Estimates, from a fitted model

For each compound: ML-estimated static dielectric constant; ML-estimated volume per atom [Å^3]; ML-estimated thermal conductivity κ [W/(m K)]
La2Ti3NiO10: 42 11.7 1.73
aluminum indium fluoride (Al₀.₃In₀.₇F₃): 6.0 13.3 4.56
Lu0.18Ca0.82CrO3: 22 10.6 3.15
GdRhO3: 16 11.6 4.78
Lu0.96In0.04PO4: 8 11.6 7.4
lanthanum barium nickel oxide (La₀.₆₆Ba₁.₃₄NiO₄.₀₈): 23 14.3 2.51
beryllium magnesium oxide (Be₀.₆Mg₀.₄O): 9 8.0 32.7
Mn₂RuS₀.₆O₅.₄: 12 12.0 2.47
Ga₂O₅Si: 9 11.0 6.5
Se₀.₈₅O₀.₁₅: 10 26 1.05
cadmium zinc arsenide (Cd₀.₈₅Zn₀.₁₅As₂): 17 25 1.62
ytterbium europium oxide (YbEuO₃): 20 14.0 4.25
B₃Ca₄LuO₁₀: 10 12.3 2.57
yttrium manganese mercury oxide (Y₆Mn₆Hg₂O₂₃): 20 11.5 2.53
strontium lanthanum zirconium oxide (SrLa₂Zr₃O₁₀): 27 14.2 1.67
Bi₂FO₄Tl: 31 15.4 1.21